Estimated by a model fitted to DFT

ML-estimated r2SCAN+rVV10 run on I4/m Ti4O5(101) on P63/m Sr3GaN3(0001) (remark: this method failed a lab check: work of separation) finished: work of separation = 2.7 J m-2
ML-estimated r2SCAN+rVV10 run on Re(0001) on NbSi2(0001) (C40 structure) (remark: this method has passed no lab check, and failed one on pairs that react) finished: work of separation = 4.5 J m-2
ML-estimated r2SCAN+rVV10 run on Pm-3m ScRh3 (110) deposited on Pm-3m HoRh (110) finished: work of separation = 3.8 J m-2
ML-estimated r2SCAN+rVV10 run on Fm-3m ErAs (100) deposited on Fm-3m K2SiF6 (111) (remark: this method failed a lab check: work of separation) finished: work of separation = 0.4 J m-2